Machine-learning estimates for real and hypothetical materials (not calculations):

With ML-r²SCAN, we obtain for a CoY electrode on a-Al2O3 (remark: a learned potential made the glass; this method failed a lab check) an effective work function of 3.29 eV.
With ML-r²SCAN+rVV10, we obtain for F-43m CdTe(110)/F-43m BN(110) (remark: this method failed a lab check) a work of separation of 0.24 J/m².